Estimates for ideal, clean interfaces

1. rhombohedral LaAlO3(11-20) covered by NbB2(0001): ML-predicted r2SCAN+rVV10 (remark: this method failed a lab check: work of separation) ideal work of separation 2.04 J/m²
2. NdSe(100) covered by BaNbO3(110): ML-predicted r2SCAN+rVV10 ideal work of separation 1.34 J/m²
3. Bi2TeO6(110) covered by MgO(100): ML-predicted r2SCAN+rVV10 ideal work of separation 0.88 J/m²
4. NaBiO3(0001) covered by Ag2SO4(001): ML-predicted r2SCAN+rVV10 ideal work of separation 0.64 J/m²
5. Pb(111) covered by NiAl(110): ML-predicted r2SCAN+rVV10 ideal work of separation 1.67 J/m²